Machine-learning estimates for materials that may not exist:

[ML-r2SCAN+rVV10] Ca2InGa3Sb16N in #11: ρ × λ (worst axis) = 185 ×10⁻¹⁶ Ω m²